{"formula": "Sc9Mn3Ag4Ge8", "sg": "P63/mmc", "xc": "ML-r²SCAN", "bulk modulus [GPa]": 91}